Estimates, from a fitted model

Columns: ML-estimated temperature of fusion [K]; ML-estimated room-temperature thermal conductivity [W/(m K)]; ML-estimated bulk modulus B [GPa]; ML-estimated average volume per atom [Å³]; ML-estimated Young's modulus [GPa]
FeTeF7 600, 1.56, 23.2, 14.6, 38